CeO2(111)–Ga(010) interface by ML-r2SCAN+rVV10 (remark: this method failed a lab check) → reversible work per unit area to separate the interface into two free surfaces 1.21 J/m²
Pd2Si(0001)–RuAl(110) interface by ML-r2SCAN+rVV10 (remark: this method failed a lab check) → reversible work per unit area to separate the interface into two free surfaces 3.33 J/m²
Li2O(110)–Pd(001) interface by ML-r2SCAN+rVV10 (remark: this method failed a lab check) → reversible work per unit area to separate the interface into two free surfaces 1.34 J/m²
HfSi2(101)–W(110) interface by ML-r2SCAN+rVV10 (remark: this method failed a lab check) → reversible work per unit area to separate the interface into two free surfaces 4.21 J/m²
MgO(001)–Sb(0001) interface by ML-r2SCAN+rVV10 (remark: this method failed a lab check) → reversible work per unit area to separate the interface into two free surfaces 0.31 J/m²
Ru(0001) on MoSi2(001) (molybdenum disilicide structure) by ML-r2SCAN+rVV10 (remark: this method failed a lab check) → reversible work per unit area to separate the interface into two free surfaces 4.87 J/m²
ZrC(001)–Ni(111) interface by ML-r2SCAN+rVV10 (remark: this method failed a lab check) → reversible work per unit area to separate the interface into two free surfaces 3.15 J/m²
diamond-type C(111)–Ce(111) interface by ML-r2SCAN+rVV10 (remark: this method failed a lab check) → reversible work per unit area to separate the interface into two free surfaces 2.41 J/m²
Al-terminated Nb2AlC(0001)–Sr(111) interface by ML-r2SCAN+rVV10 (remark: this method failed a lab check) → reversible work per unit area to separate the interface into two free surfaces 1.68 J/m²
TeO2(101)–CoAl(110) interface by ML-r2SCAN+rVV10 (remark: this method failed a lab check) → reversible work per unit area to separate the interface into two free surfaces 1.49 J/m²
Ta(110) on VSi-ended V3Si(001) (A15 structure) by ML-r2SCAN+rVV10 (remark: this method failed a lab check) → reversible work per unit area to separate the interface into two free surfaces 4.82 J/m²
Mo-terminated Mo3Si(110)–V(110) interface by ML-r2SCAN+rVV10 (remark: this method failed a lab check) → reversible work per unit area to separate the interface into two free surfaces 5.05 J/m²
Sr(111) on Hf-ended SrHfO3(010) (orthorhombic perovskite structure) by ML-r2SCAN+rVV10 (remark: this method failed a lab check) → reversible work per unit area to separate the interface into two free surfaces 1.41 J/m²
Sc(0001) on LiGaO2(010) (β-NaFeO2 structure) by ML-r2SCAN+rVV10 (remark: this method failed a lab check) → reversible work per unit area to separate the interface into two free surfaces 3.22 J/m²
MoN(0001)–Ce(001) interface by ML-r2SCAN+rVV10 (remark: this method failed a lab check) → reversible work per unit area to separate the interface into two free surfaces 4.35 J/m²
Sb2O3(100)–Ca(111) interface by ML-r2SCAN+rVV10 (remark: this method failed a lab check) → reversible work per unit area to separate the interface into two free surfaces 0.91 J/m²